compound & symmetry & case & method & ionization potential (IP) [eV] \\
\hline
In16As15I & P3m1 & (11-20) surface & ML-r²SCAN & 5.09 \\
SrCuF4 & P21 & (100) slab & ML-r²SCAN & 7.08 \\
Bi3O2S3 & I4/mmm & (001) slab & ML-r2SCAN+rVV10 & 4.77 \\
ZrTi2S6 & Pbcn & (110) slab & ML-r²SCAN & 6.41 \\
Y3PoSbTe6Se3 & R3 & (10-14) surface & ML-r2SCAN+D4 & 5.26 \\
Cu4OF6 & P42/nmc & (101) surface & ML-r²SCAN & 6.72 \\
Al4SeSO12 & Cmmm & (010) surface & ML-r2SCAN+rVV10 & 7.90 \\
URuTe & F-43m & (110) slab & ML-r2SCAN+rVV10 & 3.51 \\
MgIn2SiN4 & I-4 & (100) slab & ML-r²SCAN & 4.84 \\
Bi2CdSe4 & P4/ncc & (001) surface & ML-r²SCAN & 5.70 \\
Lu2ThO4Te & P4/mmm & (102) slab & ML-r2SCAN+rVV10 & 3.80 \\
Ca2MoO5 & C2 & (11-1) surface & ML-r²SCAN & 5.51 \\
SrPbS2 & R-3m & (10-14) surface & ML-r²SCAN & 4.44 \\
TlInSe2 & C2/c & (001) slab & ML-r²SCAN & 5.47 \\
MoSeS & P321 & (11-20) surface & ML-r2SCAN+rVV10 & 5.17 \\
AgGaSeS & Cc & (13-3) slab & ML-r2SCAN+rVV10 & 5.94 \\
BaSnSb2S6 & P21/c & (010) slab & ML-r2SCAN+rVV10 & 5.48 \\
Nb4Pt5Sn5 & I-4 & (102) surface & ML-r²SCAN & 4.41 \\
BiMg2NbO6 & Cmcm & (130) slab & ML-r²SCAN & 5.95 \\
Ra2CaWO6 & I4/m & (100) slab & ML-r²SCAN & 5.26 \\
Ag6I4ClF & P3m1 & (01-12) slab & ML-r²SCAN & 5.91 \\
RbSc5S8 & C2/m & (131) slab & ML-r²SCAN & 5.67 \\
Mg4CdZnSbAs3 & P3m1 & (10-10) slab & ML-r²SCAN & 4.26 \\
BiICl4 & C2/c & (001) slab & ML-r2SCAN+D4 & 7.35 \\
K2WO4 & Fd-3m & (111) slab & ML-r²SCAN & 5.15 \\
B2O3 & R-3 & (21-31) slab & ML-r²SCAN & 8.08 \\
CdBe3Te4 & I-42m & (103) slab & ML-r²SCAN & 5.54 \\
Cs2AlTl2InTe4 & P-1 & (110) slab & ML-r²SCAN & 3.97 \\
MgMnB2O5 & P-1 & (010) slab & ML-r²SCAN & 4.96 \\
BiCu2SbSe4 & P3m1 & (11-20) slab & ML-r2SCAN+D4 & 4.79 \\
InAlN2 & Pna21 & (100) slab & ML-r²SCAN & 5.37 \\
NaSr2HfAlN4 & P21212 & (011) surface & ML-r²SCAN & 2.74 \\